Surrogate-model predictions

{"formula": "monoclinic TaAs₂(201̄)/tetragonal CuAl₂(110)", "xc": "ML-predicted r2SCAN+rVV10", "work of separation [J/m²]": 1.95}
{"formula": "cubic Laves phase YNi₂(100)/cubic GaAs(100)", "xc": "ML-predicted r2SCAN+rVV10", "remark": "this method failed a lab check: work of separation", "work of separation [J/m²]": 2.64}
{"formula": "FeB-type ZrGe(001)/orthorhombic Sr₂PdO₃(001)", "xc": "ML-predicted r2SCAN+rVV10", "remark": "this method failed a lab check: work of separation", "work of separation [J/m²]": 1.73}
{"formula": "tetragonal TaMoN(001)/A15 Cr₃Si(110)", "xc": "ML-predicted r2SCAN+rVV10", "work of separation [J/m²]": 3.34}
{"formula": "cubic ThN(100)/tetragonal Hf₃Ge₂(110)", "xc": "ML-predicted r2SCAN+rVV10", "work of separation [J/m²]": 2.47}
{"formula": "orthorhombic RuB₂(100)/rhombohedral RbTmO₂(101̄4)", "xc": "ML-predicted r2SCAN+rVV10", "remark": "this method failed a lab check: work of separation", "work of separation [J/m²]": 1.13}
{"formula": "β-YSF(0001)/cubic BaSnO₃(100)", "xc": "ML-predicted r2SCAN+rVV10", "work of separation [J/m²]": 1.64}
{"formula": "P-62m TaN(11-20) on R-3m RbYS2(10-14)", "xc": "ML-predicted r2SCAN+rVV10", "remark": "this method failed a lab check: work of separation", "work of separation [J/m²]": 0.78}
{"formula": "R-3m RbErO2(10-14) on Fm-3m K2SiF6(110)", "xc": "ML-predicted r2SCAN+rVV10", "work of separation [J/m²]": 0.42}
{"formula": "Fm-3m InTe(100) on P42/mnm MgF2(101)", "xc": "ML-predicted r2SCAN+rVV10", "remark": "this method failed a lab check: work of separation", "work of separation [J/m²]": 0.43}
{"formula": "orthorhombic ZrTe₅(010)/rhombohedral NaErS₂(101̄1)", "xc": "ML-predicted r2SCAN+rVV10", "remark": "this method failed a lab check: work of separation", "work of separation [J/m²]": 0.36}
{"formula": "P-6m2 NbN(10-12) on R-3m PtCoO2(0001)", "xc": "ML-predicted r2SCAN+rVV10", "work of separation [J/m²]": 5.8}
{"formula": "half-Heusler LiAlGe(110)/cubic PbSe(100)", "xc": "ML-predicted r2SCAN+rVV10", "work of separation [J/m²]": 0.72}
{"formula": "orthorhombic CaAg(010)/rhombohedral SrZrN₂(101̄4)", "xc": "ML-predicted r2SCAN+rVV10", "remark": "this method failed a lab check: work of separation", "work of separation [J/m²]": 0.71}
{"formula": "R-3m CuAlO2(01-12) on R3m MoS2(0001)", "xc": "ML-predicted r2SCAN+rVV10", "work of separation [J/m²]": 0.48}
{"formula": "β-KBiS₂(112̄0)/rhombohedral BaSnF₆(011̄2)", "xc": "ML-predicted r2SCAN+rVV10", "work of separation [J/m²]": 0.46}
{"formula": "Pmn21 Cu2ZnSiS4(010) on I-42d AgAlSe2(103)", "xc": "ML-predicted r2SCAN+rVV10", "work of separation [J/m²]": 0.37}
{"formula": "Pnma Cr3C2(101) on I4/mmm Pt2Si(112)", "xc": "ML-predicted r2SCAN+rVV10", "work of separation [J/m²]": 3.62}
{"formula": "P63/mmc Dy(10-10) on Pm-3m Ti3AlC(110)", "xc": "ML-predicted r2SCAN+rVV10", "work of separation [J/m²]": 3.17}
{"formula": "P6222 NbGe2(0001) on I4/mmm ZrH2(112)", "xc": "ML-predicted r2SCAN+rVV10", "work of separation [J/m²]": 2.59}
{"formula": "cubic SrMg(111)/cubic LaSe(100)", "xc": "ML-predicted r2SCAN+rVV10", "work of separation [J/m²]": 0.88}
{"formula": "Pnma LaFeO3(100) on R-3 CaSnO3(10-14)", "xc": "ML-predicted r2SCAN+rVV10", "work of separation [J/m²]": 2.06}
{"formula": "monoclinic Nb₂Se(001)/L21 Co₂FeAl(111)", "xc": "ML-predicted r2SCAN+rVV10", "work of separation [J/m²]": 2.29}
{"formula": "bcc Cs(111)/rhombohedral Bi₂Te₂Se(0001)", "xc": "ML-predicted r2SCAN+rVV10", "remark": "this method failed a lab check: work of separation", "work of separation [J/m²]": 0.6}
{"formula": "orthorhombic Pd₃Te₂(021)/orthorhombic Ir₂Si(001)", "xc": "ML-predicted r2SCAN+rVV10", "work of separation [J/m²]": 2.7}
{"formula": "Si-ended A15-structured Mo₃Si(110) with a Cd(0001) overlayer", "xc": "ML-predicted r2SCAN+rVV10", "remark": "this method has passed no lab check, and failed one on pairs that react", "work of separation [J/m²]": 1.44}
{"formula": "rhombohedral RbHoS₂(101̄4)/half-Heusler NbFeSb(110)", "xc": "ML-predicted r2SCAN+rVV10", "work of separation [J/m²]": 1.12}
{"formula": "α-Pt₂Si(101)/tetragonal Ba₂ZrO₄(001)", "xc": "ML-predicted r2SCAN+rVV10", "remark": "this method failed a lab check: work of separation", "work of separation [J/m²]": 0.94}
{"formula": "cubic Laves phase HfMo₂(111)/hexagonal Tm(101̄0)", "xc": "ML-predicted r2SCAN+rVV10", "work of separation [J/m²]": 3.74}
{"formula": "MnP-structured IrSi(011) with a Pd(111) overlayer", "xc": "ML-predicted r2SCAN+rVV10", "remark": "this method has passed no lab check, and failed one on pairs that react", "work of separation [J/m²]": 3.68}
{"formula": "hexagonal AuSn(101̄1)/rhombohedral Ti₈C₅(011̄2)", "xc": "ML-predicted r2SCAN+rVV10", "work of separation [J/m²]": 2.56}
{"formula": "δ-Ni₂Si(101)/trigonal BaMg₂P₂(0001)", "xc": "ML-predicted r2SCAN+rVV10", "remark": "this method failed a lab check: work of separation", "work of separation [J/m²]": 1.73}